Estimates for ideal, clean interfaces

Gd₂BiO₂(101)/Fe₄N(100) interface by ML-r2SCAN+rVV10 -> work of separation 2.37 J/m²
Ti₃SiC₂(0001)/Re(101̄1) interface by ML-r2SCAN+rVV10 -> work of separation 5.71 J/m²
K₂Te(110)/PbS(100) interface by ML-r2SCAN+rVV10 -> work of separation 0.42 J/m²
MgTiO₃(011̄2)/ferroelectric orthorhombic HfO₂(110) interface by ML-r2SCAN+rVV10 -> work of separation 2.21 J/m²
Na(100)/AlSb(110) interface by ML-r2SCAN+rVV10 (remark: this method failed a lab check: work of separation) -> work of separation 0.8 J/m²
CuPd(110)/Ti-terminated Ti₂SnC(0001) interface by ML-r2SCAN+rVV10 (remark: this method has passed no lab check, and failed one on pairs that react) -> work of separation 4.64 J/m²
I4/mcm Hf2Ge(211) on I4/mcm V5Si3(100) by ML-r2SCAN+rVV10 -> work of separation 3.98 J/m²
CsF(100)/RuSe₂(100) interface by ML-r2SCAN+rVV10 -> work of separation 0.28 J/m²